Machine-learning estimates, not calculations

[estimated r2SCAN+rVV10] LaZn(111) [Pm-3m] deposited on TiSb2(112) [I4/mcm]: work of separation per unit area = 2.31 J m-2
[estimated r2SCAN+rVV10] ThN(100) [Fm-3m] deposited on LaCuOS(001) [P4/nmm] (remark: this method failed a lab check: work of separation): work of separation per unit area = 2.06 J m-2